C$_4$H$_6$N$_4$ (C2/c), neutral nitrogen vacancy defect (VN), nitrogen chemical potential at its upper limit by ML-r2SCAN => formation energy E$_f$ 1.43 eV
PdPt$_6$Sc (P321) by ML-r2SCAN => plasma frequency 4.24 eV
(100) O$_6$TaTi$_2$ surface (P4$_2$/mnm) by ML-r2SCAN => surface energy per unit area 0.99 J m⁻²
(332) BiPt$_2$Y$_5$ surface (I4/mcm) by ML-r2SCAN+rVV10 => work function Φ 3.29 eV